{"formula": "Ga₂Pt₃Rh₅Si₂", "sg": "P3̄c1, no. 165", "case": "(0001) facet", "xc": "ML-r2SCAN meta-GGA", "work function Φ [eV]": 4.88}
{"formula": "Ag3As2", "sg": "C2/m", "xc": "ML-r²SCAN+rVV10", "Drude plasma frequency [eV]": 4.15}